Surrogate-model predictions

According to estimated r2SCAN+rVV10, P6<sub>3</sub>/mmc Nb<sub>2</sub>GaC(0001)/Fm-3m Co(100) has a separation work of 4.74 J/m^2.
According to estimated r2SCAN+rVV10, P-62m Pt<sub>2</sub>Ge(10-10)/Pm-3m Ni<sub>3</sub>Si(100) has a separation work of 4.45 J/m^2.